A fitted model's guesses for materials that may not exist (not calculations):

When Cl₆NaPa (C2/m, no. 12) is calculated with ML-r2SCAN+U+rVV10, the electron effective mass is 28 m₀.
When GaAs₀.₁₂₅Sb₀.₈₇₅/ZnSe, (001) orientation, at the in-plane lattice constant of ZnSe is calculated with ML-HSE06 with spin–orbit coupling (remark: this method failed a lab check), the hole barrier from GaAs₀.₁₂₅Sb₀.₈₇₅ into ZnSe is 1.93 eV.
We ran ML-r2SCAN with HSE06 band edges on Si(100) with a PdAs₂ overlayer (remark: this method failed a lab check) and found that its barrier height Φ_Bn is 0.60 eV.
We ran ML-DFT-r2SCAN on amorphous cobalt-zirconium-germanium (72 at.% Co, 16 at.% Zr and 12 at.% Ge) (remark: a learned potential made the glass; the modulus is about 15% above a fully relaxed glass's) and found that its Young's modulus of elasticity is 135 GPa.
When CuPRu (Pmn2₁, no. 31) is calculated with ML-DFT-HSE06, the estimated band-gap energy is 0.00 eV.
When amorphous Si₃₂.₆Al₅.₈O₃₇N₂₄.₆ is calculated with ML-DFT-r2SCAN (remark: a learned potential made the glass), the energy of formation (E_form) is -2.09 eV atom⁻¹.
When the fcc Cu(110)/normal spinel MgIn₂S₄(100) interface is calculated with ML-r2SCAN+rVV10 with HSE06 band edges (remark: this method failed a lab check), the barrier height Φ_Bn is 0.37 eV.
We ran ML-HSE06 with spin–orbit coupling on Si₀.₀₆₂₅Ge₀.₈₄₃₇₅Sn₀.₀₉₃₇₅/Si₀.₆₈₇₅Ge₀.₃₁₂₅, (110) orientation, at the in-plane lattice constant of GaAs (remark: this method failed a lab check) and found that its hole barrier from Si₀.₀₆₂₅Ge₀.₈₄₃₇₅Sn₀.₀₉₃₇₅ into Si₀.₆₈₇₅Ge₀.₃₁₂₅ is 0.58 eV.
When 1L antimonene contacted by MoSi₂(110) is calculated with ML-r2SCAN+rVV10, the rigid work of separation is 1.38 J/m2.
When an isolated As solute atom in rhodium (Rh) (Fm-3m, no. 225) is calculated with ML-DFT-r2SCAN, the enthalpy of solution from the pure element is -0.21 eV.
When Ag2Ce2ZrS6 (C2/m) is calculated with ML-DFT-HSE06, the estimated band-gap energy is 1.97 eV.
We ran ML-HSEsol on AsIn₃₁S₁₆Se₃₂ (Cm, no. 8) and found that its formation energy per atom is -0.58 eV atom⁻¹.
When the (10-17) AlN₄W₆ surface (P6₃/mmc, no. 194) is calculated with ML-DFT-r2SCAN, the E_vac − E_F is 4.67 eV.
We ran ML-DFT-r2SCAN on the (100) BaMgSn surface (P4/m, no. 83) and found that its E_vac − E_F is 2.17 eV.
We ran ML-r2SCAN+U+rVV10 on Br₄LiTl (P2₁/m, no. 11) and found that its valence-band hole effective mass is 2.09 m₀.
We ran ML-DFT-r2SCAN on an isolated Y solute atom in A15 niobium and found that its enthalpy of solution from the pure element is 1.31 eV.